Approximate values from a learned model for possibly hypothetical materials (not calculations):

Formula; Space group; Method; Debye temperature [K]
C8H11InO7; P-1, triclinic; ML-r²SCAN+rVV10; 333
MoSnSr2O6; P2_1/c, monoclinic; ML-r²SCAN+U; 494
Bi2Er4Sr2BaS12; C2, monoclinic; ML-r²SCAN+rVV10; 269
Ga4V3Ti2; C2/m, monoclinic; ML-r2SCAN; 445
WRh4V2Al2Hf; Ama2, orthorhombic; ML-r2SCAN; 421
Sn2Zn2Co3; C2/m, monoclinic; ML-r2SCAN; 326
BrRhCuSn; F-43m; ML-r2SCAN; 152
W4Gd4SiO20; I4_1/a, tetragonal; ML-r2SCAN; 337
NiVSc; Cmcm, orthorhombic; ML-r2SCAN; 392
V4SiC2Sb; P-6m2, hexagonal; ML-r2SCAN; 539
CoSr4; I4/m, tetragonal; ML-r2SCAN; 160
GaPtMg; P3m1, trigonal; ML-r2SCAN; 258
PtTi2B2; P4/mbm, tetragonal; ML-r2SCAN; 617
GaMn4Ca2Ge3; P-4m2, tetragonal; ML-r2SCAN; 357
Ga4V7Ta2Ce; P4/mmm, tetragonal; ML-r2SCAN; 383
Pd5Ca2Ge2; P-62m, hexagonal; ML-r2SCAN; 281
EuNaH3; Pm-3m, cubic; ML-r2SCAN; 362
PdTlF4; C2/c, monoclinic; ML-r2SCAN; 186
RuRh5Sb2; Immm; ML-r2SCAN; 371
SnNi2Tb6; Immm, orthorhombic; ML-r2SCAN; 186
Nb7Ge3; Pnma, orthorhombic; ML-r2SCAN; 410
Rh4In3Nb4Ta4; P4_2/mmc, tetragonal; ML-r2SCAN; 338
Ga3RhY2; Cm, monoclinic; ML-r2SCAN; 304
AuPt2Al9Ti6; Pm-3, cubic; ML-r2SCAN; 465